Estimates, from a fitted model

# ML-estimated Debye temperature [kelvins]; ML-estimated volume modulus [gigapascals]; ML-estimated hardness [GPa]; ML-estimated atomic volume [Å³]; ML-estimated thermal conductivity λ [W/(cm K)]
NbCoTe5 (Cmcm): 188 42 2.5 25.8 0.105
LaMn0.93As0.1Sb1.9: 235 59 2.3 26.6 0.070
Mg₂As (#225): 370 53 3.4 21.3 0.068
EuOs₄Bi₁₂ (#204): 158 76 2.1 26.5 0.0119
TaGeAs: 390 160 5.8 16.73 0.095
Na₆W₀.₆As₀.₄P₄: 284 29 2.2 23.0 0.0151
CuH7C2Se3NO8: 283 26 1.9 10.97 0.0150
CsSb2: 132 16 1.2 42.7 0.0078
ordered MgGeSb₁.₅P₀.₅: 257 54 4.0 28.0 0.0407
EuTlRu₄: 228 150 4.2 17.74 0.102
CuRh2Se3.8Te0.2: 194 100 3.2 19.27 0.0177
Sr₂CaBr₁₆: 121 12 0.60 35.3 0.00495
Nb₀.₈₉Zr₀.₁₁: 249 160 1.7 18.58 0.244
PdBi₃: 129 54 1.6 26.9 0.109
YbCuGa: 240 72 3.9 19.13 0.232
RbPr₂Cu₀.₉₄Li₀.₀₆S₄: 257 51 2.7 25.1 0.0112